Estimates, from a fitted model

For each compound: ML-estimated band gap [eV]; ML-estimated temperature of fusion [K]; ML-estimated polycrystalline bulk modulus [GPa]; ML-estimated thermal conductivity [W m⁻¹ K⁻¹]; ML-estimated Vickers hardness H_V [GPa]
AgIn5O8, 2.8, 1822, 160, 6.6, 7.5
potassium dysprosium selenide KDySe2, 3.1, 1732, 39.9, 2.72, 1.60
Nb3Br4F4, 1.0, 981, 28.3, 2.48, 3.36
KFP2S6, 2.8, 623, 15.0, 1.13, 1.18
CsK3Ho2Te5, 1.9, 1305, 20.3, 0.76, 1.04
BaFeBO4 (#62), 2.3, 1459, 88, 3.86, 6.4
sodium cobalt tin oxide NaCo3Sn2O6, 1.6, 1295, 89, 3.24, 6.2
cesium vanadium copper oxide CsVCuO4, 1.9, 1212, 39.0, 1.79, 4.30
Ca2NBr (#33), 3.1, 1655, 62, 3.35, 3.62
Cs2PdCl5.7Br0.3, 1.9, 685, 12.2, 0.70, 0.93
Dy0.1Tb0.9MnSbO, 0.66, 1661, 65, 2.86, 3.95
cobalt nickel oxide Co2.7Ni0.3O4, 1.4, 1750, 214, 7.8, 12.2
SrCdSiTe4, 1.6, 1127, 28.7, 0.65, 1.86
GaS0.94Se0.06, 2.6, 1250, 33.9, 8.0, 2.15
Pb2Zr4O9F2, 3.8, 1940, 129, 2.12, 6.2
Cs2Ni3Si2S8, 1.6, 1291, 26.9, 1.41, 3.00